Properties predicted by machine learning for known or invented materials:

According to ML-r2SCAN+rVV10, amorphous (TiO$_{2}$)$_{0.92}$(SiO$_{2}$)$_{0.08}$ (remark: a learned potential made the glass) has a density of 3.8 g/cc.